Surrogate-model predictions for materials that may not exist (not first-principles results):

CsP2SO3F (I212121) by ML-r2SCAN -> ionic permittivity 2.8
SnPdHf (No. 62) by ML-r2SCAN -> Debye temperature 252 K